ML estimates for materials that may not exist (not simulated directly)

VGa8Ru10W (P-3)
functional: ML-r2SCAN meta-GGA
magnetic polarization J: 0.026 T

La2PtSc6Si4 (R-3m, rhombohedral)
functional: ML-r2SCAN meta-GGA
ratio of bulk to shear moduli (K/G): 1.94

Ca2Ti10BeN10 (P63mc)
functional: ML-r2SCAN meta-GGA
ε_2^inter(5 eV): 7.09

Ti9AlSi4 (I4/mcm, tetragonal)
functional: ML-r2SCAN meta-GGA
average volume per atom: 15.8 Å³ per atom